According to ML-r²SCAN, ScTaAg (space group P4/nmm, #129) has an absorption of a small sphere in water (400 to 700 nm) of 15.0 μm²/μm³. At the ML-r²SCAN level, Li(O2)4 (space group R-3m, #166) shows an absorption of a small sphere in water (400 to 700 nm) of 4.65 μm²/μm³. According to ML-r²SCAN, Ba2Pd6ZnB (space group R-3m, #166) has an absorption of a small sphere in water (400 to 700 nm) of 18.2 μm²/μm³. According to ML-r²SCAN, In3Mg2Co7 (space group R-3m) has an absorption of a small sphere in water (400 to 700 nm) of 18.2 μm²/μm³. At the ML-r²SCAN level, LaAgAl3 (space group I4mm) shows an absorption of a small sphere in water (400 to 700 nm) of 12.8 μm²/μm³. According to ML-r²SCAN, Zr2ZnCuPt (space group Cmmm) has an absorption of a small sphere in water (400 to 700 nm) of 17.8 μm²/μm³. According to ML-r²SCAN, ZrWPd (space group I4mm, #107) has an absorption of a small sphere in water (400 to 700 nm) of 9.6 μm²/μm³. According to ML-r²SCAN, Ga3As3Ru12C4N2 (space group P-6m2, #187) has an absorption of a small sphere in water (400 to 700 nm) of 10.2 μm²/μm³. According to ML-r²SCAN, Li2Y2Zn17Sn17 (space group C2, #5) has an absorption of a small sphere in water (400 to 700 nm) of 8.26 μm²/μm³. At the ML-r²SCAN level, GeAgAuSn (space group F-43m, #216) shows an absorption of a small sphere in water (400 to 700 nm) of 11.6 μm²/μm³. According to ML-r²SCAN, Ca7Y21Co2W2 (space group Cmmm, #65) has an absorption of a small sphere in water (400 to 700 nm) of 25.0 μm²/μm³. At the ML-r²SCAN level, Hf9V3CoB28Rh3 (space group P4/mmm) shows an absorption of a small sphere in water (400 to 700 nm) of 14.4 μm²/μm³.